At the ML-r²SCAN+rVV10 level, C<sub>24</sub>H<sub>24</sub>N<sub>10</sub>O<sub>2</sub>Pd (P-1, #2) shows a m<sub>h</sub>* of 11.5 m_0. At the ML-r²SCAN level, amorphous Ni-B-Y alloy (10 at.% B and 7 at.% Y, balance Ni) (remark: a learned potential made the glass) shows a ΔE<sub>f</sub> of -0.07 eV per atom. At the ML-r²SCAN level, crystalline Ag<sub>3</sub>Ni/a-Al<sub>2</sub>O<sub>3</sub> (remark: a learned potential made the glass; this method failed a lab check) shows an effective work function (EWF) of 4.48 eV. According to an ML model of a dielectric-dependent hybrid + spin-orbit coupling, the RaSnO<sub>3</sub>/Ba<sub>x</sub>Ca<sub>1−x</sub>SnO<sub>3</sub> (x = 0.5) heterojunction on a (001) NaTaO<sub>3</sub> substrate (remark: this method failed a lab check) has a conduction-band offset (Ba<sub>0.5</sub>Ca<sub>0.5</sub>SnO<sub>3</sub> minus RaSnO<sub>3</sub>) of 0.69 eV. At the ML-r²SCAN level, amorphous Fe69B19P12 (remark: a learned potential made the glass) shows a ρ of 6.98 g cm⁻³. At the ML-r²SCAN level, a NiP contact on diamond (100) shows an interface energy E<sub>int</sub> of 3.85 J m⁻². According to ML-r²SCAN, SnLi<sub>2</sub>F<sub>6</sub> (P4<sub>2</sub>/mnm, #136) has a m<sub>h</sub>* of 4.3 m_0. At the ML-r²SCAN level, amorphous Fe-Hf-C alloy (18 at.% Hf and 10 at.% C, balance Fe) (remark: a learned potential made the glass) shows a ρ of 9.46 g cm⁻³. At the ML-HSE level, PbV<sub>2</sub>BaO<sub>2</sub>F<sub>10</sub> (P2<sub>1</sub>/c, #14) shows an estimated VBM–CBM gap of 4.65 eV. At the ML-r²SCAN level, Ti3Sr3Nb2 (R32) shows a formation energy of 0.25 eV per atom. According to ML-r²SCAN with hybrid band edges, a-Ti<sub>0.6</sub>Al<sub>0.4</sub>O<sub>1.31</sub>N<sub>0.33</sub> deposited on 4H-SiC (remark: a learned potential made the glass; this method failed a lab check) has a conduction band offset (barrier for electrons) of -0.50 eV. At the ML-r²SCAN+rVV10 and HSE06 level, NiCs<sub>2</sub>Se<sub>2</sub> (Ibam, #72) shows an ion-clamped dielectric constant of 4.57.